* SiGe(110) with an Ag3In overlayer: ML-r2SCAN meta-GGA interface energy per unit area 0.79 J m⁻²
* CdSe(000-1) with an AuIn2 overlayer: ML-r2SCAN meta-GGA interface energy per unit area 0.40 J m⁻²